Estimated by a model fitted to DFT

At the estimated r2SCAN+rVV10 level, cubic Laves phase PrPt2(110) grown on monoclinic Bi2In4S9(100) (remark: this method failed a lab check: work of separation) shows a W_sep of 1.45 J m⁻².
According to estimated r2SCAN+rVV10, P4/mmm PdHg(110) on R-3m Bi2Te3(0001) (remark: this method failed a lab check: work of separation) has a W_sep of 0.84 J m⁻².
According to estimated r2SCAN+rVV10, P4/mmm TaRu(101) on P6322 Ni3N(10-11) has a W_sep of 4.69 J m⁻².
At the estimated r2SCAN+rVV10 level, cubic Ir(111) grown on hexagonal Nb2GaC(0001) shows a W_sep of 6.22 J m⁻².
At the estimated r2SCAN+rVV10 level, orthorhombic Pd3B(001) grown on α-Th(111) shows a W_sep of 3.59 J m⁻².
At the estimated r2SCAN+rVV10 level, fcc Pt(111) grown on cubic HfO2(110) (remark: this method failed a lab check: work of separation) shows a W_sep of 1.66 J m⁻².
At the estimated r2SCAN+rVV10 level, I4/mcm CsN3(110) on P-3m1 SnSe2(0001) shows a W_sep of 0.15 J m⁻².
At the estimated r2SCAN+rVV10 level, Pm-3m ThTe(111) on P213 PtAl(110) shows a W_sep of 3.34 J m⁻².
According to estimated r2SCAN+rVV10, P63/mcm Zr5Al3C(10-10) on R-3 Mo3Te4(11-20) has a W_sep of 1.71 J m⁻².
At the estimated r2SCAN+rVV10 level, Pb(111) in contact with N-ended TaN(10−12) (tungsten carbide type) (remark: this method has passed no lab check, and failed one on pairs that react) shows a W_sep of 0.98 J m⁻².
At the estimated r2SCAN+rVV10 level, B2 ErMg(110) grown on rhombohedral B6P(10-11) (remark: this method failed a lab check: work of separation) shows a W_sep of 3.83 J m⁻².
At the estimated r2SCAN+rVV10 level, La(001) in contact with antifluorite-type Na2O(110) (remark: this method failed a lab check: a work of adhesion's change between two substrates) shows a W_sep of 1.36 J m⁻².
At the estimated r2SCAN+rVV10 level, orthorhombic V3B4(001) grown on hexagonal BeO(10-10) (remark: this method failed a lab check: work of separation) shows a W_sep of 1.52 J m⁻².
According to estimated r2SCAN+rVV10, Cu3Au(111) in contact with TiSi2(010) (C49 type) (remark: this method has passed no lab check, and failed one on pairs that react) has a W_sep of 2.89 J m⁻².
At the estimated r2SCAN+rVV10 level, trigonal Rb2PtC2(10-10) grown on hexagonal AlN(11-20) shows a W_sep of 0.43 J m⁻².
At the estimated r2SCAN+rVV10 level, V(110) in contact with lithiophosphate-type Li3PO4(110) (remark: this method failed a lab check: a work of adhesion's change between two substrates) shows a W_sep of 0.8 J m⁻².